A fitted model's guesses.

formula & symmetry & theory & phonon-limited resistivity at 300 K [μΩ cm] \\
\hline
Ba$_{4}$MnSb$_{4}$PtRh$_{4}$ & P$\bar{4}$2$_{1}$m, #113 & ML-DFT (PBEsol) & 80 \\
Zn$_{4}$Pt$_{2}$Ca & P4$_{2}$/mnm, #136 & ML-DFT (r2SCAN) & 12.6 \\
La$_{8}$SnP$_{7}$Pd$_{8}$ & P6$_{3}$/mmc, #194 & ML-DFT (r2SCAN) & 84 \\
ZrGeTe & P4/nmm & ML-DFT (r2SCAN) & 20.9 \\
Sn$_{4}$Au & Ccce, #68 & ML-PBEsol + SOC & 33.6 \\
Ti3AlPt9Au3 & Pm-3m & ML-DFT (r2SCAN) & 31.9 \\
K2Au3Te3 & Fdd2 & ML-DFT (PBEsol) & 138 \\
IrAg$_{2}$O$_{5}$ & C2/c, #15 & ML-DFT (r2SCAN) & 84 \\
Nb$_{5}$As$_{3}$ & P6$_{2}$22, #180 & ML-DFT (PBEsol) & 120 \\
ZnScSi & Pnma, #62 & ML-DFT (r2SCAN) & 32.2 \\
Zn$_{4}$AgAu$_{3}$ & P4/mmm, #123 & ML-DFT (r2SCAN) & 8.4 \\
Ag$_{15}$Ru$_{2}$Sr$_{2}$ & R$\bar{3}$m, #166 & ML-DFT (r2SCAN) & 21.9 \\